Ag₂GeMgS₄(010) surface (Pmn2₁); an ML model of the study of adsorption in HSE06+D4 (starting from r²SCAN's structures); O adsorption energy (HSE06+D4) 1.8 eV
AuPd₅Si₂Sn(210) surface (Pm); ML-RPBE; RPBE adsorption energy of CO -0.7 eV
IrPd₃Si₄(012) surface (P2₁/m); an ML model of the study of adsorption in HSE06 (starting from r²SCAN's structures); energy of adsorption of CO from the Heyd–Scuseria–Ernzerhof (HSE06) functional -0.9 eV
Nb₆NpS₈(11-20) surface (R-3); ML-RPBE; RPBE adsorption energy of CO -1.5 eV
C₅Hf₃V₂(10-110) surface (R-3m); an ML model of the study of adsorption in HSE06 (starting from r²SCAN's structures); H adsorption energy (HSE06) -0.6 eV
Cu₃NTi₃(111) surface (Fd-3m); ML-DFT-r2SCAN; Ead of Cl using r²SCAN -3.1 eV
GaIn₂Ti₃(10-10) surface (P6₃/mmc); ML-RPBE; H adsorption energy (RPBE) -0.6 eV
BaInO(10-14) surface (P6₃/mmc); an ML model of the study of adsorption in HSE06 (starting from r²SCAN's structures); F adsorption energy (HSE06) -1.8 eV
CaGe₂Rh₄(102) surface (P4/nmm); ML-RPBE; H adsorption energy (RPBE) -0.7 eV
Ge₂Mn₃(11-23) surface (R-3m); ML-DFT-r2SCAN; Ead of H using r²SCAN -0.7 eV
Ca₄Cu₃In(001) surface (Pmm2); ML-DFT-r2SCAN; r2SCAN Ead(CO) -1.1 eV
FeLa6Al5 (Cmmm), (010) surface; an ML model of the study of adsorption in HSE06+D4 (starting from r²SCAN's structures); energy of adsorption of CO from the D4-corrected HSE06 hybrid functional -2.1 eV